formula	symmetry	system	functional	H adsorption energy (r2SCAN) [eV]
K2InPt4Au3	I4/mmm	(211) surface	ML-r2SCAN	-0.8